{"formula": "La3ZnAlO7", "sg": "P63", "case": "oxygen monovacancy (V_O)", "xc": "ML-DD-RSH-CAM", "remark": "further charges may be stable", "(+1/0) level relative to the valence band maximum [eV]": 4.56}
{"formula": "Mg2SbN3", "sg": "Cmc21", "case": "Te on Sb's site", "xc": "ML-r2SCAN with HSE06 band edges", "remark": "further charges may be stable", "(+1/0) level relative to the valence band maximum [eV]": 2.52}
{"formula": "ZnAlSbTe", "sg": "R3m", "case": "silicon atom occupying an aluminum lattice site (Si_Al)", "xc": "ML-r2SCAN+rVV10 with HSE06 band edges", "remark": "further charges may be stable", "(+1/0) level relative to the valence band maximum [eV]": 1.64}
{"formula": "C", "sg": "Fd-3m", "case": "interstitial H", "xc": "ML-hybrid DFT (HSE06)", "remark": "further charges may be stable", "(+1/0) level relative to the valence band maximum [eV]": 1.41}
{"formula": "TiWSO8", "sg": "P-31m", "case": "oxygen monovacancy (V_O)", "xc": "ML-hybrid DFT (HSE06)", "remark": "further charges may be stable", "(+1/0) level relative to the valence band maximum [eV]": 2.88}
{"formula": "GaNbO4 (gallium niobate)", "sg": "C2/m", "case": "hydrogen interstitial (H_i)", "xc": "ML-DD-RSH-CAM", "remark": "further charges may be stable", "(+1/0) level relative to the valence band maximum [eV]": 4.87}
{"formula": "ZnGaAsTe", "sg": "R3m", "case": "arsenic monovacancy (V_As)", "xc": "ML-DD-RSH-CAM", "remark": "further charges may be stable", "(+1/0) level relative to the valence band maximum [eV]": 0.72}
{"formula": "K3(AsO4)2", "sg": "R-3m", "case": "oxygen interstitial (O_i)", "xc": "ML-DD-RSH-CAM", "remark": "further charges may be stable", "(+1/0) level relative to the valence band maximum [eV]": 2.76}
{"formula": "Ag2ZnSnS4", "sg": "Pmn21", "case": "Zn on Ag's site", "xc": "ML-hybrid DFT (HSE06)", "remark": "further charges may be stable", "(+1/0) level relative to the valence band maximum [eV]": 1.46}
{"formula": "GaAs (gallium arsenide)", "sg": "F-43m", "case": "nitrogen atom occupying an arsenic lattice site (N_As)", "xc": "ML-hybrid DFT (HSE06)", "remark": "further charges may be stable", "(+1/0) level relative to the valence band maximum [eV]": 0.01}
{"formula": "SrZn2Pd2O7", "sg": "Cmcm", "case": "oxygen monovacancy (V_O)", "xc": "ML-r2SCAN with HSE06 band edges", "remark": "further charges may be stable", "(+1/0) level relative to the valence band maximum [eV]": 0.98}
{"formula": "SrAu2O4", "sg": "I41/a", "case": "fluorine atom occupying an oxygen lattice site (F_O)", "xc": "ML-hybrid DFT (HSE06)", "remark": "further charges may be stable", "(+1/0) level relative to the valence band maximum [eV]": 1.94}
{"formula": "Tl2BiPuSe4", "sg": "P2/m", "case": "Se vacancy", "xc": "ML-hybrid DFT (HSE06)", "remark": "further charges may be stable", "(+1/0) level relative to the valence band maximum [eV]": 0.80}
{"formula": "BaGe7P10", "sg": "P1", "case": "germanium interstitial (Ge_i)", "xc": "ML-r2SCAN with HSE06 band edges", "remark": "further charges may be stable", "(+1/0) level relative to the valence band maximum [eV]": 1.11}
{"formula": "Sc2W3O12 (scandium tungstate)", "sg": "Pbcn", "case": "zirconium atom occupying a scandium lattice site (Zr_Sc)", "xc": "ML-hybrid DFT (HSE06)", "remark": "further charges may be stable", "(+1/0) level relative to the valence band maximum [eV]": 4.95}
{"formula": "PbAu2Se2", "sg": "I41/amd", "case": "Pb on Au's site", "xc": "ML-hybrid DFT (HSE06)", "remark": "further charges may be stable", "(+1/0) level relative to the valence band maximum [eV]": 1.19}
{"formula": "CuAu2O4", "sg": "I41/a", "case": "copper interstitial (Cu_i)", "xc": "ML-r2SCAN with HSE06 band edges", "remark": "further charges may be stable", "(+1/0) level relative to the valence band maximum [eV]": 2.15}
{"formula": "ZnPtO3", "sg": "R3c", "case": "platinum antisite on the zinc site (Pt_Zn)", "xc": "ML-r2SCAN with HSE06 band edges", "remark": "further charges may be stable", "(+1/0) level relative to the valence band maximum [eV]": 1.76}
{"formula": "As2TeS2", "sg": "Pnma", "case": "S on As's site", "xc": "ML-hybrid DFT (HSE06)", "remark": "further charges may be stable", "(+1/0) level relative to the valence band maximum [eV]": 0.43}
{"formula": "anti-bixbyite magnesium phosphide", "case": "aluminum atom occupying a magnesium lattice site (Al_Mg)", "xc": "ML-hybrid DFT (HSE06)", "remark": "further charges may be stable", "(+1/0) level relative to the valence band maximum [eV]": 2.21}
{"formula": "Ba2CaSeO6", "sg": "Fm-3m", "case": "calcium antisite on the barium site (Ca_Ba)", "xc": "ML-DD-RSH-CAM", "remark": "further charges may be stable", "(+1/0) level relative to the valence band maximum [eV]": 1.18}
{"formula": "SrSn7P10", "sg": "P1", "case": "tin interstitial (Sn_i)", "xc": "ML-DD-RSH-CAM", "remark": "further charges may be stable", "(+1/0) level relative to the valence band maximum [eV]": 1.16}
{"formula": "TiO2 (titanium dioxide)", "sg": "Pbca", "case": "hydrogen interstitial (H_i)", "xc": "ML-hybrid DFT (HSE06)", "remark": "further charges may be stable", "(+1/0) level relative to the valence band maximum [eV]": 3.75}
{"formula": "BaAg2MgV2O8", "sg": "P-3", "case": "Ga on Mg's site", "xc": "ML-r2SCAN with HSE06 band edges", "remark": "further charges may be stable", "(+1/0) level relative to the valence band maximum [eV]": 3.26}